Surrogate-model predictions

cubic PtAl(111) on hexagonal InN(101̄0) / ML-estimated r²SCAN+rVV10 (remark: this method failed a lab check: work of separation) / work of separation: 2.81 J/m²
orthorhombic RuP₂(001) on rhombohedral La₂GeI₂(0001) / ML-estimated r²SCAN+rVV10 / work of separation: 0.46 J/m²
tetragonal HfO₂(001) on orthorhombic FeP₂(101) / ML-estimated r²SCAN+rVV10 / work of separation: 1.21 J/m²
P42/mnm RuO2(100) on Fm-3m Pb(110) / ML-estimated r²SCAN+rVV10 / work of separation: 1.22 J/m²
Im-3m Nb(100) on Pm-3m Ni3Si(100) / ML-estimated r²SCAN+rVV10 / work of separation: 4.61 J/m²
rhombohedral RbTmS₂(101̄4) on trigonal CaCd₂As₂(101̄1) / ML-estimated r²SCAN+rVV10 / work of separation: 0.68 J/m²
hexagonal Ni₃N(0001) on cubic SrF₂(111) / ML-estimated r²SCAN+rVV10 (remark: this method failed a lab check: work of separation) / work of separation: 0.67 J/m²
P63mc KSnAs(10-10) on Pnnm FeSe2(101) / ML-estimated r²SCAN+rVV10 / work of separation: 0.74 J/m²
Pnma Ni2Ge(100) on Pm-3m PrHg(110) / ML-estimated r²SCAN+rVV10 / work of separation: 2.57 J/m²
hexagonal MnAs(101̄0) on orthorhombic ZrTe₅(010) / ML-estimated r²SCAN+rVV10 / work of separation: 0.29 J/m²
orthorhombic Cr₃C₂(001) on orthorhombic HfSi(110) / ML-estimated r²SCAN+rVV10 / work of separation: 3.58 J/m²
hexagonal MoC(112̄0) on cubic LiZn(111) / ML-estimated r²SCAN+rVV10 / work of separation: 2.37 J/m²
cubic PdAs₂(111) on hexagonal V₂AlC(0001) / ML-estimated r²SCAN+rVV10 / work of separation: 3.76 J/m²
orthorhombic Nb₂B₃(010) on hexagonal NiAs(101̄1) / ML-estimated r²SCAN+rVV10 / work of separation: 4.14 J/m²
orthorhombic Ir₃Si₄(100) on cubic NbN(100) / ML-estimated r²SCAN+rVV10 / work of separation: 2.36 J/m²
P63/mmc AlTi4N3(0001) on P63mc CdBr2(0001) / ML-estimated r²SCAN+rVV10 (remark: this method failed a lab check: work of separation) / work of separation: 1.58 J/m²
cubic Al(111) on orthorhombic BiTi₈O₇(010) / ML-estimated r²SCAN+rVV10 / work of separation: 1.46 J/m²
hexagonal Ti₂AlN(0001) on hexagonal Hf(0001) / ML-estimated r²SCAN+rVV10 / work of separation: 4.23 J/m²
Fm-3m Rh(111) on P63/mcm Ti5Si3(0001) / ML-estimated r²SCAN+rVV10 / work of separation: 5.76 J/m²
cubic Rh(111) on cubic LaRh₂(111) / ML-estimated r²SCAN+rVV10 / work of separation: 3.6 J/m²
hexagonal Ti(0001) on tetragonal FeNi(001) / ML-estimated r²SCAN+rVV10 / work of separation: 4.88 J/m²
cubic NdHg(110) on hexagonal AlN(112̄0) / ML-estimated r²SCAN+rVV10 (remark: this method failed a lab check: work of separation) / work of separation: 1.59 J/m²
R-3m RbLaO2(0001) on Fm-3m Mg2Si(111) / ML-estimated r²SCAN+rVV10 / work of separation: 0.19 J/m²
monoclinic SrAl₄O₇(100) on orthorhombic MgB₄(001) / ML-estimated r²SCAN+rVV10 / work of separation: 1.21 J/m²